ML-r2SCAN gives the (201) surface of Ca3NiH [Cmcm] a DFT-r2SCAN adsorption energy of atomic hydrogen of -0.79 eV. ML-r²SCAN with HSE06's shift gives amorphous Ta4As6Te90 (remark: a learned potential made the glass; this method failed a lab check) a predicted Tauc-plot optical bandgap of 0.55 eV.